Estimated by a model fitted to DFT

ML-estimated HSE06 run on zinc-blende gallium(III) arsenide (F-43m), Lu_Ga–C_i center finished: binding energy (positive if they attract) (Lu_Ga(0) + C_i(+1) → Lu_Ga–C_i(+1)) = 0.38 eV
estimated HSE06 run on wurtzite gallium(III) nitride (P63mc), P_Ga–Li_i center finished: binding energy (positive if they attract) (P_Ga(0) + Li_i(+1) → P_Ga–Li_i(+1)) = 0.58 eV
surrogate HSE06 run on monoclinic hafnia, La_Hf–Na_i center finished: binding energy (positive if they attract) (La_Hf(-1) + Na_i(-1) → La_Hf–Na_i(-2)) = 0.12 eV
ML-HSE06 run on 4H-silicon carbide, In_Si–O_i center finished: binding energy (positive if they attract) (In_Si(-1) + O_i(+1) → In_Si–O_i(0)) = 0.89 eV
surrogate HSE06 run on BN (F-43m), Be on B's site next to Zn on B's site finished: binding energy (positive if they attract) (Be_B(-1) + Zn_B(0) → Be_B–Zn_B(-1)) = 0.2 eV
ML-HSE06 run on wurtzite aluminum nitride (P63mc), Ag_Al–W_Al center finished: binding energy (positive if they attract) (Fermi level at mid-gap) = 1.85 eV
surrogate HSE06 run on diamond cubic Si (Fd-3m), In on Si's site next to Pd on Si's site finished: binding energy (positive if they attract) (Fermi level at the valence band's top) = 1.26 eV
ML-HSE06 run on 2H-MoS2 (P63/mmc), Mg on Mo's site next to Sn on Mo's site finished: binding energy (positive if they attract) (Mg_Mo(0) + Sn_Mo(-1) → Mg_Mo–Sn_Mo(-1)) = 0.84 eV
surrogate HSE06 run on α-quartz SiO2 (P3221), C on O's site next to Li on Si's site finished: binding energy (positive if they attract) (C_O(+2) + Li_Si(-1) → C_O–Li_Si(+1)) = 8.79 eV
estimated HSE06 run on α-beryllia, Cl_O–I_O center finished: binding energy (positive if they attract) (Cl_O(+1) + I_O(+2) → Cl_O–I_O(+3)) = -0.71 eV
surrogate HSE06 run on β-silicon nitride (P63/m), Sc_Si–V_Si center finished: binding energy (positive if they attract) (between neutral defects) = 1.75 eV
ML-estimated HSE06 run on rhombohedral LAO, Zr_La–Zr_La center finished: binding energy (positive if they attract) (Fermi level at mid-gap) = 0.11 eV
surrogate HSE06 run on fluorite cerium dioxide, Hf_Ce–Y_Ce center finished: binding energy (positive if they attract) (Hf_Ce(+1) + Y_Ce(0) → Hf_Ce–Y_Ce(+1)) = 0.53 eV
ML-predicted HSE06 run on diamond (carbon), Mg_C–Ru_C center finished: binding energy (positive if they attract) (between neutral defects) = 6.53 eV
estimated HSE06 run on alpha-quartz germania, F_O–Mo_Ge center finished: binding energy (positive if they attract) (F_O(+1) + Mo_Ge(+2) → F_O–Mo_Ge(+3)) = -1.01 eV
ML-predicted HSE06 run on beta-gallium(III) oxide, S_O–O_i center finished: binding energy (positive if they attract) (S_O(0) + O_i(0) → S_O–O_i(0)) = 0.58 eV
surrogate HSE06 run on alpha-Al2O3 (R-3c), Hf on Al's site next to Lu on Al's site finished: binding energy (positive if they attract) (Hf_Al(-1) + Lu_Al(0) → Hf_Al–Lu_Al(-1)) = 0.95 eV
ML-estimated HSE06 run on α-SnO (P4/nmm), Cl on O's site next to F on O's site finished: binding energy (positive if they attract) (Fermi level at the valence band's top) = -0.12 eV
ML-estimated HSE06 run on disilicon dinitride oxide (Cmc21), Sn_Si–V_O center finished: binding energy (positive if they attract) (Sn_Si(-2) + v_O(0) → Sn_Si–v_O(-2)) = 2.18 eV
ML-predicted HSE06 run on monoclinic zirconium dioxide (P21/c), N_O–Ni_i center finished: binding energy (positive if they attract) (N_O(+4) + Ni_i(+2) → N_O–Ni_i(+6)) = -1.04 eV
estimated HSE06 run on bixbyite In2O3 (Ia-3), Se on O's site next to interstitial O finished: binding energy (positive if they attract) (Fermi level at the conduction band's bottom) = 0.41 eV
ML-HSE06 run on hafnium orthosilicate (I41/amd), Al_Hf–Ta_Si center finished: binding energy (positive if they attract) (Al_Hf(-1) + Ta_Si(-3) → Al_Hf–Ta_Si(-4)) = -0.39 eV
surrogate HSE06 run on tetragonal SrTiO3 (I4/mcm), Ge on Sr's site next to In on Sr's site finished: binding energy (positive if they attract) (Ge_Sr(+2) + In_Sr(+1) → Ge_Sr–In_Sr(+3)) = 0.15 eV
ML-HSE06 run on cubic indium(III) phosphide (F-43m), Al_In–La_In center finished: binding energy (positive if they attract) (between neutral defects) = 0.06 eV
estimated HSE06 run on 2H-WS2 (P63/mmc), Nb on W's site next to Zn on W's site finished: binding energy (positive if they attract) (Nb_W(-1) + Zn_W(0) + h⁺ → Nb_W–Zn_W(0)) = 0.27 eV
estimated HSE06 run on HZO (Pc), Ta_Hf–Ti_Hf center, an ordered alloy finished: binding energy (positive if they attract) (between neutral defects) = 1.22 eV
estimated HSE06 run on A-lanthana, In_La–O_i center finished: binding energy (positive if they attract) (between neutral defects) = 0.14 eV
estimated HSE06 run on zinc-blende SiGe (F-43m), O on Ge's site next to Sn on Ge's site, an ordered alloy finished: binding energy (positive if they attract) (O_Ge(+2) + Sn_Ge(0) → O_Ge–Sn_Ge(+2)) = 0.23 eV
ML-predicted HSE06 run on magnesia (Fm-3m), Fe_Mg–Ti_Mg center finished: binding energy (positive if they attract) (Fe_Mg(0) + Ti_Mg(+1) → Fe_Mg–Ti_Mg(+1)) = 0.21 eV
ML-predicted HSE06 run on cubic Y2O3 (Ia-3), Ga on Y's site next to Zr on Y's site finished: binding energy (positive if they attract) (between neutral defects) = 0.48 eV